Estimates, from a fitted model

For each compound: ML-estimated Debye temperature [kelvin]; ML-estimated shear modulus [gigapascals]; ML-estimated formation enthalpy [eV/atom]
CdHg2Te3 (#36), 142 14 -0.27
YInAs, 232 32 -0.98
TmPdBi, 207 41 -0.99
SrNi2Ga9, 297 39 -0.36
SrMg2S3 (#63), 409 40 -1.97
Mg2Ge2As3P, 314 28 -0.36
Ce5N3, 279 44 -1.36
Eu2SiO5, 399 56 -3.44
BaCo0.5Mn1.5P2, 377 47 -0.90
Ni3PdPb (Pm-3m), 257 51 -0.07
SrSb4, 172 16 -0.46
Nb1.28Ru0.72, 388 90 -0.24
Sr9Y3Mg2AsN12, 371 43 -1.08
Ti2V8C9O, 824 170 -0.77
Mo0.813I0.002Zr0.032B2 (#191), 777 180 -0.40
Ge3N3.92Li0.08, 593 90 -0.22